LiRaVF6 [P-31c], at 300 K; ML-r2SCAN+U; isotopically pure lattice thermal conductivity: 1.49 W/(m K)
Ba2Mg16Al2Tc [Pmmm], (001) surface; ML-r2SCAN+rVV10; work function: 3.09 eV
C2V3Ru [Pmc21], (010) surface; ML-r2SCAN; work function: 4.21 eV
Sr$_3$Rh(CAs)$_3$ [P6$_3$/m]; ML-r2SCAN; mean linear thermal expansion at 300 K: 10.8 ppm/K
CdBi$_2$ intermetallic [Cmcm], neutral Bi vacancy defect (Vac$_{Bi}$), Bi-rich growth conditions; ML-r2SCAN+rVV10; formation energy: 0.48 eV
Si$_{13}$Se$_2$ [P-4m2]; ML-r2SCAN+rVV10; hole mass: 0.45 m_e
c-BN(001) covered by IrSi; ML-r2SCAN; interface energy: 4.03 J/m²
Mg$_4$Si$_6$N$_{12}$S [I-43m]; ML-r2SCAN; hole mass: 3.6 m_e